Estimates for ideal, clean interfaces

| Crystal | Theory | Work of separation (WoS) [J/m²] |
|---|---|---|
| tetragonal InGaAs2 (100) [zincblende (110)]/hexagonal InGaO3 (0001) junction | surrogate r2SCAN+rVV10 | 1.33 |
| Fm-3m Ir(111) on P63/mmc Hf(10-10) | surrogate r2SCAN+rVV10 | 5.77 |